Sc3AsSe6 (space group P63mc) by ML-r2SCAN+rVV10 (remark: without LO-TO splitting) → highest zone-center phonon frequency 293 cm-1
a-SiO2/(Pr,Zr)Ox/a-HfO2 (Pr:Zr = 75:25 in the interlayer) by ML-r2SCAN meta-GGA (remark: a learned potential made the glass; this method failed a lab check; the HfO2 is largely crystalline) → threshold shift -0.493 V